These calculated values have been blurred a little, so none is exact

{"formula": "bixbyite Y2O3", "case": "Ge on Y's site next to a vacancy of O", "xc": "approximate HSE06", "binding energy (positive if they attract) (between neutral defects) [eV]": 2.53}
{"formula": "β-Si3N4", "case": "C on N's site next to Ge on Si's site", "xc": "approximate HSE06", "binding energy (positive if they attract) (Fermi level at mid-gap) [eV]": 0.47}
{"formula": "monoclinic HfO2", "sg": "P21/c", "case": "Lu_Hf substitutional defect in the first coordination shell of a single S atom replacing O", "xc": "approximate HSE06", "remark": "Lu_Hf–S_O(+7) may not be converged; S_O(+8) may not be converged; a level of Lu_Hf–S_O may be missing", "binding energy of the +7 complex [eV]": 1.35}
{"formula": "α-Al2O3", "case": "Cl on O's site next to Ge on Al's site", "xc": "approximate HSE06", "remark": "the host may rearrange around Cl_O(-1)", "binding energy (positive if they attract) (Cl_O(-1) + Ge_Al(-1) → Cl_O–Ge_Al(-2)) [eV]": 2.46}